Machine-learning estimates for materials that may not exist (not calculations)

1. Cd0.1875Mg0.8125Se/In0.375Al0.625As heterojunction, coherently strained to (110)-oriented InAs0.4375P0.5625: ML-HSE06 + SOC (remark: this method failed a lab check) conduction-band edge of In0.375Al0.625As above that of Cd0.1875Mg0.8125Se -0.20 eV
2. amorphous As0.35Se0.25Ga0.21La0.19: ML-r²SCAN+D3 (remark: a learned potential made the glass) estimated band gap excluding tail states 1.93 eV
3. amorphous Ta0.48Bi0.44Ti0.08O2.02: ML-r²SCAN (remark: a learned potential made the glass) total dielectric constant (electronic + ionic) 25.3
4. FrTlSb2SeS3 (space group No. 115): ML-r²SCAN hole effective mass mp* 0.75 m_e
5. C8H10Cd2N4O10Se (space group No. 2): ML-r²SCAN+rVV10 bulk modulus K 26.8 GPa
6. amorphous Hf0.41Ba0.24Ti0.18Y0.17O1.67: ML-r²SCAN+rVV10 (remark: a learned potential made the glass) Young modulus 90 GPa
7. LaMgPt2Zn2 (space group No. 164): ML-r²SCAN G 31.0 GPa
8. As2Te3 (space group No. 62), Ga_As defect, in the growth that favours it most: ML-r²SCAN+rVV10 with HSE06 band edges (remark: further charges may be stable) defect formation energy with EF halfway between the VBM and CBM 0.39 eV
9. crystalline Hf3MoC4 on amorphous HfO2: ML-r²SCAN (remark: a learned potential made the glass) W_sep (unrelaxed) 2.03 J m⁻²
10. hexagonal cobalt (0001)/SrCuAs (0001) Schottky contact: ML-r²SCAN+rVV10 with HSE06 band edges (remark: this method failed a lab check) Schottky barrier Φn 0.81 eV
11. MgIr2Sn2 (space group No. 59), neutral V_Mg defect, Mg-rich: ML-r²SCAN defect formation energy 1.97 eV
12. BeAl2O4 (space group Fd-3m), F on O's site: ML-HSE06 (remark: further charges may be stable) acceptor ionization energy (0/−1) 7.47 eV